Machine-learning estimates, not calculations

A complex of a vacancy on the S sublattice and Be replacing Mo in 2H-molybdenum disulfide was studied in ML-estimated DFT-HSE06 (remark: shallow levels aren't counted), where its (3−/2−) CTL above the VBM equals 1.33 eV.